Estimates for ideal, clean interfaces

surrogate r²SCAN+rVV10 run on P63/mmc NbSe2(0001) on P63/m Si3N4(10-10) (remark: this method failed a lab check: work of separation) finished: work of separation = 0.78 J/m²
surrogate r²SCAN+rVV10 run on W (111) [Pm-3n] on Cr (111) [Im-3m] finished: work of separation = 5.51 J/m²
surrogate r²SCAN+rVV10 run on PtIn2 (110) [Fm-3m] on AlB2 (10-11) [P6/mmm] finished: work of separation = 1.78 J/m²
surrogate r²SCAN+rVV10 run on Ti2AlN (0001) [P63/mmc] on PrH2 (111) [Fm-3m] finished: work of separation = 2.42 J/m²
surrogate r²SCAN+rVV10 run on Be (0001) [P63/mmc] on Bi2S3 (100) [Pnma] (remark: this method failed a lab check: work of separation) finished: work of separation = 0.63 J/m²
surrogate r²SCAN+rVV10 run on VNi3 (112) [I4/mmm] on LaGa2 (0001) [P6/mmm] finished: work of separation = 3.76 J/m²
surrogate r²SCAN+rVV10 run on VRh3 (110) [Pm-3m] on SrCaSn (100) [Pnma] (remark: this method failed a lab check: work of separation) finished: work of separation = 2.7 J/m²
surrogate r²SCAN+rVV10 run on Ti3InN (111) [Pm-3m] on Co (100) [Fm-3m] finished: work of separation = 4.6 J/m²
surrogate r²SCAN+rVV10 run on BaMoO3 (100) [Pm-3m] on RbHoSe2 (10-11) [R-3m] (remark: this method failed a lab check: work of separation) finished: work of separation = 0.84 J/m²
surrogate r²SCAN+rVV10 run on Fd-3m Si(111) on Fm-3m SrTe(100) finished: work of separation = 0.87 J/m²
surrogate r²SCAN+rVV10 run on C (0001) [P63/mmc] on VIr3 (111) [Pm-3m] finished: work of separation = 0.54 J/m²
surrogate r²SCAN+rVV10 run on BaNiO3 (10-10) [P63/mmc] on CsPbF3 (100) [Pm-3m] finished: work of separation = 0.57 J/m²
surrogate r²SCAN+rVV10 run on Fddd TiSi2(111) on F-43m BeS(110) (remark: this method failed a lab check: work of separation) finished: work of separation = 0.51 J/m²
surrogate r²SCAN+rVV10 run on PtGe2 (110) [Pnnm] on PdHg (111) [P4/mmm] finished: work of separation = 2.31 J/m²
surrogate r²SCAN+rVV10 run on P4/nmm ZrS(001) on Pca21 CoAsS(010) (remark: this method failed a lab check: work of separation) finished: work of separation = 0.65 J/m²
surrogate r²SCAN+rVV10 run on IrSi (011) [Pnma] on CdS (11-20) [P63mc] (remark: this method failed a lab check: work of separation) finished: work of separation = 1.24 J/m²
surrogate r²SCAN+rVV10 run on Mo2N (001) [I41/amd] on PtO2 (100) [Pnnm] (remark: this method failed a lab check: work of separation) finished: work of separation = 4.22 J/m²
surrogate r²SCAN+rVV10 run on Nb (110) [Im-3m] on NdZn (100) [Pm-3m] finished: work of separation = 2.94 J/m²
surrogate r²SCAN+rVV10 run on Al (110) [Fm-3m] on BaTiO3 (100) [P4mm] (remark: this method failed a lab check: work of separation) finished: work of separation = 1.47 J/m²
surrogate r²SCAN+rVV10 run on Fm-3m Ca(111) on C2/c BiVO4(11-1) (remark: this method failed a lab check: work of separation) finished: work of separation = 2.78 J/m²
surrogate r²SCAN+rVV10 run on Pnma TiB(101) on I4/mmm TiGa3(001) finished: work of separation = 3.93 J/m²
surrogate r²SCAN+rVV10 run on V3Sn (100) [Pm-3n] on MgAu (110) [Pm-3m] finished: work of separation = 2.14 J/m²
surrogate r²SCAN+rVV10 run on Bi(0001) on MgWO4(−111) (wolframite structure) (remark: this method failed a lab check: a work of adhesion's change between two substrates) finished: work of separation = 0.33 J/m²
surrogate r²SCAN+rVV10 run on CoSn2 (100) [I4/mcm] on V3Sb (110) [Pm-3n] finished: work of separation = 4.12 J/m²
surrogate r²SCAN+rVV10 run on Fm-3m CdO(100) on Fm-3m LaN(100) finished: work of separation = 1.32 J/m²
surrogate r²SCAN+rVV10 run on P-6m2 WC(11-20) on Pna21 CdP2(110) (remark: this method failed a lab check: work of separation) finished: work of separation = 2.19 J/m²
surrogate r²SCAN+rVV10 run on V (110)/SrMoO4 (112) interface (remark: this method failed a lab check: a work of adhesion's change between two substrates) finished: work of separation = 2.24 J/m²
surrogate r²SCAN+rVV10 run on Pa (101) [I4/mmm] on MoTe2 (001) [P21/m] finished: work of separation = 1.99 J/m²
surrogate r²SCAN+rVV10 run on Sb (01-15) [R-3m] on Ir (110) [Fm-3m] finished: work of separation = 2.97 J/m²
surrogate r²SCAN+rVV10 run on V5Si3 (110) [I4/mcm] on RuAl (110) [Pm-3m] finished: work of separation = 4.79 J/m²
surrogate r²SCAN+rVV10 run on In (101)/LaOCl (001) interface (remark: this method failed a lab check: a work of adhesion's change between two substrates) finished: work of separation = 0.29 J/m²
surrogate r²SCAN+rVV10 run on Pd4Se (001) [P-421c] on AlP (100) [F-43m] (remark: this method failed a lab check: work of separation) finished: work of separation = 3.47 J/m²